Machine-learning estimates, not calculations

estimated HSE06 gives the nearest-neighbour pair of Sc at a site normally held by Hf and Be occupying one Hf site in o-HfO2 (space group Pca21) a binding energy (positive if they attract) (Be_Hf(+1) + Sc_Hf(0) → Be_Hf–Sc_Hf(+1)) of 1.09 eV.
ML-r2SCAN predicts that interstitially diffusing Ni, q = +2 in 4H-SiC has a rate-limiting migration barrier of 2.32 eV.